# Values estimated by a neural network for materials that may not exist (not simulated directly)

## Li<sub>5</sub>Zn<sub>14</sub>Ge<sub>7</sub>N<sub>15</sub> (#6)
ML-DFT (r2SCAN) results
predicted bandgap: 0.13 eV

## trigonal La<sub>2</sub>O<sub>2</sub>Se(01-11)/trigonal SrMg<sub>2</sub>As<sub>2</sub>(0001) junction
ML-r²SCAN+rVV10 results
remark: this method failed a lab check
work of separation per unit area: 0.90 J/m^2

## Ti(0001) in contact with BaF<sub>2</sub>(110)
ML-r²SCAN+rVV10 with HSE06 band edges results
n-type Schottky barrier: 1.96 eV

## Sc10Al4Cu3 (Cmmm), (010) surface
ML-DFT (r2SCAN) results
DFT-r2SCAN adsorption energy of atomic hydrogen: -1.01 eV

## Er<sub>2</sub>Be<sub>2</sub>SiO<sub>7</sub> (100) (#113)
ML-DFT (r2SCAN) results
remark: 4f levels left out
VBM depth below vacuum: 6.18 eV

## intermetallic YScZn<sub>2</sub> (102) (#123)
ML-BEEF-vdW, on RPBE's structures results
adsorption energy ΔE_S calculated with the BEEF-vdW functional: -3.13 eV

## tantalum niobium cobalt selenide (TaNb<sub>7</sub>Co<sub>10</sub>Se<sub>10</sub>) (#82), absolute temperature 300 K
ML-DFT (r2SCAN) results
isotopically pure lattice thermal conductivity: 9.8 W/m-K

## Fe(H<sub>2</sub>PO<sub>2</sub>)<sub>3</sub> (#148)
ML-r²SCAN+rVV10 results
remark: without LO-TO splitting
ω<sub>max</sub>(Γ): 2517 cm⁻¹

## Ga<sub>6</sub>Ag<sub>2</sub>As<sub>2</sub>Se<sub>11</sub> (#51)
ML-DFT (r2SCAN) results
hole mass: 1.12 m_0

## P21/c Ba2Bi2O5(100) on F-43m InP(110)
ML-r²SCAN+rVV10 results
remark: this method failed a lab check
work of separation per unit area: 0.76 J/m^2

## α-SrBr<sub>2</sub>(001)/chalcopyrite AgInTe<sub>2</sub>(110) junction
ML-r²SCAN+rVV10 results
remark: this method failed a lab check
work of separation per unit area: 0.32 J/m^2

## intermetallic SrLaY<sub>2</sub>Co (#160)
ML-r²SCAN+rVV10 results
predicted bandgap: 0.00 eV